Estimates, from a fitted model

Each compound, then its ML-estimated bulk modulus B [GPa]
Ti0.08P0.92 (titanium phosphide) = 40.3
FeH3 (iron hydride) = 107
Nd2GaFeO6 (neodymium gallium iron oxide) = 183
BiBPb3W3O15 = 71
Co7S = 174
CeFe2Al9 = 107
Cs2Mg3Mn2Te6 (cesium magnesium manganese telluride) = 18.7
Fe2Se3 (iron selenide) = 34.4
Gd-Sn compound GdSn = 61
Pr2Br3N = 39.7
Kr0.6Ga0.4 = 16.4
Ni2ReNa4C4O14 = 64
CdPb2O2Br2 = 27.9
RuAsS4 = 45.0
LiReO3 (lithium rhenium oxide) = 163
Bi2LaBrO4 = 69